Surrogate-model predictions

Q: What does surrogate r2SCAN+rVV10 give for Immm LiC(112) on Fm-3m Cs2PtCl6(110)?
A: The interface separation energy is 0.26 J m⁻².

Task: estimate the surrogate r2SCAN+rVV10 result for MgB₂ (101̄1) on top of tetragonal GeO₂ (101) (remark: this method failed a lab check: work of separation).
Answer: interface separation energy 2.76 J m⁻²

Task: estimate the surrogate r2SCAN+rVV10 result for Pt (110) on top of Ag₃PS₄ (010) (remark: this method failed a lab check: work of separation).
Answer: interface separation energy 1.82 J m⁻²

Task: estimate the surrogate r2SCAN+rVV10 result for Pb (001)/RuB₂ (210) (remark: this method has passed no lab check, and failed one on pairs that react).
Answer: work of interfacial separation per unit area 1.51 J m⁻²